Pd4Au5 in I4/mmm
functional: ML-r2SCAN
R at λ = 650 nm: 62 %

rhombohedral Al3Co3Nb2PtZn3 in R3m
functional: ML-r2SCAN
R at λ = 650 nm: 54 %

tetragonal Bi2SbSi4Sn in I4/mmm
functional: ML-r²SCAN+rVV10
R at λ = 650 nm: 71 %

orthorhombic La3Ga2Mg2Ge4 (lanthanum gallium magnesium germanide) in Immm
functional: ML-r2SCAN
R at λ = 650 nm: 50 %

orthorhombic Mg-Rh compound Mg4Rh in Ibam
functional: ML-r2SCAN
R at λ = 650 nm: 63 %

tetragonal Zn-Ga-Ni-Ru compound Zn7Ga5NiRu4 in P42/mnm
functional: ML-r2SCAN
R at λ = 650 nm: 46 %

triclinic ordered Ga0.7Al0.3 in P-1
functional: ML-r2SCAN
R at λ = 650 nm: 87 %

rhombohedral BaGe4Ir3SrZn in R3m
functional: ML-r2SCAN
R at λ = 650 nm: 56 %

Y2AuAl16 in R3m
functional: ML-r2SCAN
R at λ = 650 nm: 77 %

monoclinic Fe-In-Al compound Fe2In8Al in C2/m
functional: ML-r2SCAN
R at λ = 650 nm: 69 %

monoclinic Zr-Pd-Cu compound ZrPd8Cu2 in C2/m
functional: ML-r2SCAN
R at λ = 650 nm: 64 %

orthorhombic Pd-Pt-Ni compound PdPtNi in Immm
functional: ML-r2SCAN
R at λ = 650 nm: 74 %

tetragonal Nb-Ni-Ru compound Nb4NiRu5 in I-4m2
functional: ML-r2SCAN
R at λ = 650 nm: 61 %

tetragonal La-Pt-Ag-Rh compound LaPt2AgRh in P4/nmm
functional: ML-r2SCAN
R at λ = 650 nm: 57 %

monoclinic Al-Rh-Pt compound Al4RhPt5 in C2/m
functional: ML-r2SCAN
R at λ = 650 nm: 59 %

Y2MnPt3Si4 in P-4m2
functional: ML-r2SCAN
R at λ = 650 nm: 49 %

YPdCuSn2 in I-4m2
functional: ML-r2SCAN
R at λ = 650 nm: 48 %

orthorhombic Al3CN in Cmcm
functional: ML-r2SCAN
R at λ = 650 nm: 32 %

cubic Sc-Mn-Cu compound ScMnCu4 in F-43m
functional: ML-r2SCAN
R at λ = 650 nm: 56 %

rhombohedral Ba-Ag-Sn compound BaAg9Sn2 in R-3m
functional: ML-r2SCAN
R at λ = 650 nm: 73 %

Lu3Ru in Pnma
functional: ML-r2SCAN
R at λ = 650 nm: 52 %

tetragonal Pr-Pd-Ga compound Pr2PdGa12 in P4/nbm
functional: ML-r2SCAN
R at λ = 650 nm: 61 %

ZrCaGe2 in Pbam
functional: ML-r2SCAN
R at λ = 650 nm: 44 %

tetragonal Sr-Pt-Na-Ga compound Sr2Pt4NaGa3 in P-4m2
functional: ML-r2SCAN
R at λ = 650 nm: 61 %